# A fitted model's guesses (not first-principles results)

crystal & space group & system & theory & remark & result \\
\hline
cubic NbN(100) on hexagonal InGaO$_{3}$(10$\bar{1}$0) & - & - & ML-r2SCAN+rVV10 with HSE06 band edges & this method failed a lab check & φ$_{Bn}$ 0.07 eV \\
amorphous Ge$_{33}$Se$_{52}$S$_{15}$ & - & - & ML-r2SCAN+rVV10 & a learned potential made the glass & Young's modulus 15.9 GPa \\
Mn$_{2}$Co$_{5}$Sn & Cmmm & - & ML-r2SCAN & - & bulk elastic modulus 166 GPa \\
amorphous Ge$_{35}$Sb$_{4}$Te$_{61}$ & - & - & an ML model of a learned potential & - & mass density ρ$_{m}$ 5.49 g cm⁻³ \\
CdH$_{2}$OBr$_{2}$ & Cmc2$_{1}$ & - & ML-r2SCAN+rVV10 & - & m$_{h}$* 2.23 m_0 \\
Ta$_{7}$Si & Cmcm & neutral vacant Si site (Va$_\text{Si}$), Si-rich & ML-r2SCAN & - & ΔE$_{f}$ 3.53 eV \\
BaCaCdP$_{2}$ & Cmc2$_{1}$ & - & ML-r2SCAN+rVV10 & - & predicted bandgap energy 1.11 eV \\
Ta$_{22}$CrCo & Cmmm & - & ML-r2SCAN & - & enthalpy of formation 0.02 eV per atom \\
Zr2Ni2GaSb & I-42d & Sb vacancy, in the growth that favours it most & ML-r2SCAN with HSE06 band edges & further charges may be stable & defect formation enthalpy with the Fermi energy at midgap 3.41 eV \\
hexagonal ZrNi$_{3}$(0001) on a tetragonal TiAl(110) substrate & - & - & ML-r2SCAN+rVV10 & this method failed a lab check & work of separation 4.02 J m⁻² \\
Ca7Ta8O27 & R3m & - & ML-r2SCAN & - & predicted bandgap energy 3.35 eV \\
Na3ScRh2O6 & C2/m & (31-1) surface & ML-r2SCAN & - & valence band maximum below the vacuum level 3.64 eV \\